Calculated results with some random noise added

[approximate hybrid DFT (HSE06)] hafnon (hafnium silicate), P(Si)-V(Si) pair (remark: P_Si–v_Si(-3) may not be converged; P_Si–v_Si can rearrange into a lower defect; v_Si(-4) may not be converged; v_Si can rearrange into a lower defect): association energy (positive means attraction) for P(Si)^{+1} + V(Si)^{-4} ⇌ (P(Si)–V(Si))^{-3} = 1 eV
[approximate hybrid DFT (HSE06)] sinoite (disilicon dinitride oxide), V(N)-V(Si) pair (remark: v_N–v_Si can rearrange into a lower defect): trap level Et − Ev (+2/+1) = 0.59 eV
[approximate hybrid DFT (HSE06)] hexagonal lanthanum oxide, migration of the nitrogen interstitial, triply positive: ΔEm for migration in the (0 0 1) plane = 0.34 eV
[approximate hybrid DFT (HSE06)] zinc oxide (ZnO), Cl(O)-V(O) pair: association energy (positive means attraction) for Fermi level at the valence band maximum = -0.65 eV